Neural-network predictions

1. Zr4Sc9VGa3 in Im-3m, No. 229: ML-r2SCAN single-crystal elastic constant C11 120 GPa
2. Al2Si in I4/mmm: ML-r2SCAN single-crystal elastic constant C11 134 GPa
3. PrRu2In2B in P4/mmm, No. 123: ML-r2SCAN single-crystal elastic constant C11 307 GPa
4. Er2RuIn in P4/mmm, No. 123: ML-r2SCAN single-crystal elastic constant C11 167 GPa
5. Y2Ti2CIn2 in I4/mmm, No. 139: ML-r2SCAN single-crystal elastic constant C11 189 GPa
6. Pt5Nb2Co6 in R-3m, No. 166: ML-r2SCAN single-crystal elastic constant C11 362 GPa
7. YMg2Nb6Pd8 in Immm, No. 71: ML-r2SCAN single-crystal elastic constant C11 229 GPa
8. La28Tb3Y4Mn21Al7Ga in P1: ML-r2SCAN single-crystal elastic constant C11 76 GPa
9. Zr2PdPtCo2Al2 in P-4m2, No. 115: ML-r2SCAN single-crystal elastic constant C11 265 GPa
10. Sc2Zn6Ge3 in P42/mcm: ML-r2SCAN single-crystal elastic constant C11 151 GPa
11. GdAgTe2O8 in I-4, No. 82: ML-r2SCAN single-crystal elastic constant C11 155 GPa
12. Po2Mo2S5O5 in C2/c, No. 15: ML-r2SCAN+rVV10 single-crystal elastic constant C11 82 GPa